Machine-learning estimates, not calculations

crystal & symmetry & case & functional & remark & ε(-/2-) − E$_v$ [eV] \\
\hline
monoclinic HfO2 & P21/c & K on Hf's site next to interstitial N & surrogate HSE & shallow levels aren't counted & 2.7 \\